# ML estimates for possibly hypothetical materials (not simulated directly)

Calculations on the (130) facet of IrAg2Zn3 (space group No. 65) with an ML model of the study of adsorption in HSE06 (starting from r²SCAN's structures) yield a HSE06 adsorption energy of CO of -1.93 eV.
With ML-r²SCAN+rVV10 with HSE06 band edges, we obtain for tetragonal IrO2(100) on tetragonal HfO2(101), lattice match 3 (remark: this method failed a lab check) an n-type SBH of 3.62 eV.